# Learned estimates of DFT results for possibly hypothetical materials (not first-principles results)

Calculations on ordered Ba1.5Sr0.5Mg12Ge7 (space group P-6, no. 174) with ML-r²SCAN yield an elastic constant C44 of 39.0 GPa.

Calculations on YTi2Zr9 (space group P4/mmm, no. 123) with ML-r²SCAN yield an elastic constant C44 of 46.5 GPa.

With ML-r²SCAN, we obtain for Zr5Ta2Cu5Rh12 (space group P4mm, no. 99) an elastic constant C44 of 86.3 GPa.

With ML-r²SCAN, we obtain for Ca2Mg3Pt2Ga (space group Cm) an elastic constant C44 of 38.4 GPa.

Calculations on C12H16F4Na (space group C2/c, no. 15) with ML-r²SCAN+rVV10 yield an elastic constant C44 of 4.2 GPa.

Calculations on Mg3Ni2Ta2 (space group R-3m, no. 166) with ML-r²SCAN yield an elastic constant C44 of 39.6 GPa.

Calculations on Ca2Cu2Si (space group C2/c, no. 15) with ML-r²SCAN yield an elastic constant C44 of 34.3 GPa.

With ML-r²SCAN, we obtain for Zr5AlFe3PdPt5 (space group Pm) an elastic constant C44 of 67.7 GPa.